Estimates, from a fitted model

For each compound: ML-estimated lattice constant [Å]; ML-estimated polycrystalline shear modulus [GPa]; ML-estimated volume per atom [Å³]
cubic CsSbO$_{3}$ (space group Pm-3m): 4.635 52 16.4